Predictions of a model fitted to DFT for real and hypothetical materials (not first-principles results):

RhPb2 on F-terminated diamond(111) / ML-r²SCAN with HSE06 band edges (remark: this method failed a lab check) / barrier height Φ$_{Bp}$: 4.49 eV
Rb3FCl2 (space group P-3m1) / ML-r²SCAN with spin–orbit coupling / linear spin-splitting coefficient for holes: 0.0000 eV Å
rhombohedral BaCdPoS (space group R3m) / ML-r²SCAN+rVV10 shifted to the HSE06 gap / direct optical absorption onset E$_{onset}$ at 1 μm⁻¹: 1.51 eV
monoclinic Li$_{4}$Ca$_{2}$MnBr$_{10}$ (space group C2/m), evaluated at temperature T = 300 K / ML-DFT (r2SCAN) / C$_{v}$-weighted anharmonic phonon linewidth as % of frequency: 7.04
cubic V$_{4}$Fe$_{2}$O (space group Fd-3m) / ML-DFT (r2SCAN) / interband ε$_{2}$ at 0.5 eV: 76
cubic MoCuAuIn (space group F-43m) / ML-DFT (r2SCAN) / product of electrical resistivity ρ and carrier mean free path λ: 13.2 ×10⁻¹⁶ Ω m²
triclinic V$_{3}$CrIn$_{2}$Br$_{2}$O$_{9}$ (space group P1) / ML-r²SCAN+U+rVV10 / net spin moment: 0.059 μ_B/atom
orthorhombic Sr$_{2}$YScTe$_{5}$ (space group Cmc2$_{1}$) / ML-r²SCAN+rVV10 / average elastic wave velocity v$_{m}$: 2.18 km s⁻¹
monoclinic Al$_{6}$CuSb (space group C2/m) / ML-DFT (r2SCAN) / interband ε$_{2}$ at 3 eV: 12.5
tetragonal Ba$_{2}$CoSbSi (space group P4/n) / ML-r²SCAN+rVV10 / hydrostatic bulk modulus: 39 GPa
triclinic SrLa$_{2}$YO$_{6}$ (space group P-1) / ML-r²SCAN+U shifted to the HSE06 gap / predicted blueshift of the absorption onset from the bandgap: 0.100 eV
tetragonal Ag$_{2}$Hg$_{2}$PdRh$_{2}$F$_{14}$ (space group P4$_{2}$nm) / ML-r²SCAN+U / effective hole mass along the crystallographic c axis: 14.3 m_e
cubic Ag$_{3}$VTe$_{4}$ (space group P-43m) / ML-r²SCAN with spin–orbit coupling / r2SCAN band gap with spin-orbit coupling: 0.56 eV
cubic HfPdAgZn (space group F-43m) / ML-DFT (r2SCAN) / interband ε$_{2}$ at 5 eV: 9.7
trigonal Ga$_{6}$Zn$_{3}$Rh (space group P-3) / ML-DFT (r2SCAN) / atomization energy per atom: 2.74 eV/atom
Rh2NiSi (space group Fm-3m), (100) surface / ML-DFT (r2SCAN) / tensile surface stress τ averaged over in-plane directions: 3.00 N/m